Properties predicted by machine learning.

Within ML-r2SCAN meta-GGA, non-crystalline scandium boron oxynitride (B/(Sc+B) = 0.22, N/(N+O) = 0.5) (remark: a learned potential made the glass) is found to have a static dielectric constant of 20.

a-LaSiCaON (27.9 at.% La, 8.3 at.% Si, 7.4 at.% Ca, 37.2 at.% O and 19.2 at.% N) was studied in ML-r2SCAN meta-GGA (remark: a learned potential made the glass), where its static dielectric constant equals 23.

amorphous tin tungsten oxide (Sn0.55W0.45O2.45) was studied in ML-r2SCAN meta-GGA (remark: a learned potential made the glass), where its static dielectric constant equals 12.

amorphous silicon yttrium aluminum oxide (Si0.53Y0.27Al0.2O1.765) was studied in ML-r2SCAN meta-GGA (remark: a learned potential made the glass), where its static dielectric constant equals 8.